Surrogate-model predictions

According to ML-predicted r²SCAN+rVV10, Cmcm YGe<sub>3</sub> (010) on F-43m CdTe (110) (remark: this method failed a lab check: work of separation) has a W<sub>sep</sub> of 1.3 J m-2.
According to ML-predicted r²SCAN+rVV10, La (111) deposited on TiO2-ended cubic perovskite-type BaTiO<sub>3</sub> (001) (remark: this method failed a lab check: a work of adhesion's change between two substrates) has a W<sub>sep</sub> of 2.9 J m-2.
According to ML-predicted r²SCAN+rVV10, Ni (001) deposited on monazite-type LaPO<sub>4</sub> (010) (remark: this method failed a lab check: a work of adhesion's change between two substrates) has a W<sub>sep</sub> of 0.8 J m-2.
At the ML-predicted r²SCAN+rVV10 level, CuZn (110) deposited on CrB-type VB (111) (remark: this method has passed no lab check, and failed one on pairs that react) shows a W<sub>sep</sub> of 3.4 J m-2.
According to ML-predicted r²SCAN+rVV10, P6<sub>3</sub>/mmc Be (0001) on Pnma CoB (210) has a W<sub>sep</sub> of 3.9 J m-2.
At the ML-predicted r²SCAN+rVV10 level, Pm-3m Ba<sub>3</sub>SnO (110) on P-4m2 AlGaAs<sub>2</sub> (112) [zincblende (110)] (remark: this method failed a lab check: work of separation) shows a W<sub>sep</sub> of 1 J m-2.
At the ML-predicted r²SCAN+rVV10 level, Pmmn CrSBr (001) on P-31m BaSb<sub>2</sub>O<sub>6</sub> (11-20) shows a W<sub>sep</sub> of 0.2 J m-2.
At the ML-predicted r²SCAN+rVV10 level, P4<sub>2</sub>/mnm TaO<sub>2</sub> (100) on Fm-3m Co (111) shows a W<sub>sep</sub> of 1.9 J m-2.
According to ML-predicted r²SCAN+rVV10, Fm-3m CoO(100) on P4/nmm CaHCl(001) has a W<sub>sep</sub> of 0.4 J m-2.
According to ML-predicted r²SCAN+rVV10, Fm-3m Fe<sub>3</sub>Al (100) on Im-3m V (100) has a W<sub>sep</sub> of 6.1 J m-2.
According to ML-predicted r²SCAN+rVV10, P4/mmm CoPt (101) on Fd-3m LaRu<sub>2</sub> (111) has a W<sub>sep</sub> of 3.4 J m-2.
At the ML-predicted r²SCAN+rVV10 level, P6<sub>3</sub>/mmc AuSn (10-10) on F-43m AlAs (100) (remark: this method failed a lab check: work of separation) shows a W<sub>sep</sub> of 1.5 J m-2.